Estimates for ideal, clean interfaces

Q: What does ML-predicted r²SCAN+rVV10 give for I4/mcm CoSn2(110) on P-3m1 La2O2S(0001) (remark: this method failed a lab check: work of separation)?
A: The work of separation is 0.6 J/m².

Q: What does ML-predicted r²SCAN+rVV10 give for Fm-3m Rb2Te(110) on F-43m CdSe(110)?
A: The work of separation is 0.5 J/m².

Task: estimate the ML-predicted r²SCAN+rVV10 result for PdCoO2(0001) grown on NbB(001).
Answer: work of separation 5.2 J/m²

Q: What does ML-predicted r²SCAN+rVV10 give for Ti2AlC(0001) grown on MgCN2(01-12) (remark: this method failed a lab check: work of separation)?
A: The work of separation is 1.8 J/m².

Task: estimate the ML-predicted r²SCAN+rVV10 result for Nb5N6(10-10) grown on ZrB12(100).
Answer: work of separation 4 J/m²

Q: What does ML-predicted r²SCAN+rVV10 give for TaN(11-20) [P-6m2] grown on Nb5N6(0001)?
A: The work of separation is 2.6 J/m².

Task: estimate the ML-predicted r²SCAN+rVV10 result for TiTc(100) grown on PtS(001) (remark: this method failed a lab check: work of separation).
Answer: work of separation 4 J/m²

Task: estimate the ML-predicted r²SCAN+rVV10 result for Rh(111) grown on Bi2Ir2O7(111).
Answer: work of separation 2.9 J/m²

Q: What does ML-predicted r²SCAN+rVV10 give for ScB12(111) grown on YAg(111)?
A: The work of separation is 3.8 J/m².

Task: estimate the ML-predicted r²SCAN+rVV10 result for Fm-3m NbN(100) on I4/mmm TaNi2(110).
Answer: work of separation 2.8 J/m²

Task: estimate the ML-predicted r²SCAN+rVV10 result for PtCoO2(0001) grown on V3Si(100).
Answer: work of separation 6.5 J/m²

Q: What does ML-predicted r²SCAN+rVV10 give for ZrTe(11-20) grown on TaP(001)?
A: The work of separation is 3 J/m².

Task: estimate the ML-predicted r²SCAN+rVV10 result for Cs2GeF6(111) grown on Cu3AsS4(010).
Answer: work of separation 0.2 J/m²

Q: What does ML-predicted r²SCAN+rVV10 give for Mo3Ga(111) grown on KAuO2(001) (remark: this method failed a lab check: work of separation)?
A: The work of separation is 0.5 J/m².

Q: What does ML-predicted r²SCAN+rVV10 give for LiBr(100) grown on MgAs4(100)?
A: The work of separation is 0.2 J/m².

Q: What does ML-predicted r²SCAN+rVV10 give for CuAlS2(101) grown on polar orthorhombic ZrO2(210)?
A: The work of separation is 1.3 J/m².